Machine-learning estimates, not calculations

We ran estimated hybrid DFT (HSE06) on Al on Hf's site next to interstitial O in HfO2 in Pca21 (remark: shallow levels aren't counted) and found that its (1+/2+) defect level above the top of the valence band is 0.69 eV.